Estimated by a model fitted to DFT

Cmcm TiSi2(010) on Pm-3m YPt3(100) by surrogate r2SCAN+rVV10 => work of separation 4.69 J/m²